# Estimates from a network trained on simulations for possibly hypothetical materials (not simulated directly)

- Y6Mg5O16 (Cmce): ML-r2SCAN+U predicted smallest direct gap 3.71 eV
- MgPtGa2 (Cmcm): ML-DFT-r2SCAN VLT (10 nm film) 29.3 %